{"formula": "monoclinic RbSrAsS4", "sg": "P21/m", "xc": "ML-r2SCAN+rVV10", "remark": "without LO-TO splitting", "highest zone-center phonon [cm⁻¹]": 442}
{"formula": "GaAs0.3125Sb0.6875/Al0.3125Ga0.6875As0.6875Sb0.3125 heterojunction (substrate: In0.375Ga0.625As(001))", "xc": "ML-HSE06 + SOC", "remark": "this method failed a lab check", "electron barrier from the first layer into the second [eV]": 0.03}
{"formula": "tetragonal Hf5As4(310)", "sg": "I4/m", "xc": "ML-r²SCAN", "surface energy [J/m²]": 0.99}
{"formula": "trigonal Ba8TaNbPtAu6", "sg": "P3m1", "xc": "ML-r²SCAN", "bulk modulus [GPa]": 27.0}
{"formula": "Sb2ZnMoO6", "sg": "P-1", "xc": "ML-HSE06", "predicted band gap [eV]": 1.97}
{"formula": "monoclinic RbBaTaS4", "sg": "P21/m", "xc": "ML-r2SCAN+rVV10", "formation energy [eV per atom]": -1.72}
{"formula": "AlAs0.875Sb0.125/Al0.375Ga0.625As0.5P0.5 on InP(001)", "xc": "ML-HSE06 + SOC", "remark": "this method failed a lab check", "electron barrier from the first layer into the second [eV]": -0.08}
{"formula": "a-ZrO2 covered by crystalline Zr3MoC4, with 2 O/nm² at the interface", "xc": "ML-r²SCAN", "remark": "a learned potential made the glass", "unrelaxed work of separation [J/m²]": 4.08}
{"formula": "cubic Mn4N3", "sg": "Pm-3m", "case": "nitrogen vacancy hopping, path: the easiest", "xc": "ML-r2SCAN on a learned potential's paths", "migration barrier [eV]": 1.71}
{"formula": "SrTiO3/PbTi0.5Ge0.5O3 heterojunction (substrate: BaSn0.25Ti0.75O3(001))", "xc": "an ML model of a dielectric-dependent hybrid + SOC", "remark": "this method failed a lab check", "hole barrier from the first layer into the second [eV]": -0.70}
{"formula": "tetragonal Mg2GeTiP4", "sg": "I-4", "case": "vacancy on the phosphorus sublattice (V_P)", "xc": "ML-r2SCAN with HSE06 band edges", "remark": "further charges may be stable", "transition level above valence band (0/-1) [eV]": 1.24}
{"formula": "monoclinic CsRb7Cd4O8", "sg": "P21", "xc": "ML-r²SCAN", "mean lattice thermal conductivity with one isotope of each element at 300 K by the Boltzmann equation in r2SCAN [W/(m K)]": 0.60}
{"formula": "orthorhombic Ba5SnSb2", "sg": "Pnma", "xc": "ML-HSE06", "predicted band gap [eV]": 0.66}
{"formula": "triclinic Be3W(PO4)6", "sg": "P1", "xc": "ML-r2SCAN+U", "electron effective mass [electron masses]": 17.8}
{"formula": "CdPd5Se", "sg": "P4/mmm", "xc": "ML-HSE06", "predicted band gap [eV]": 0.00}
{"formula": "orthorhombic Al2Te2S", "sg": "Imm2", "xc": "ML-r2SCAN and r2SCAN+rVV10", "electronic permittivity": 6.07}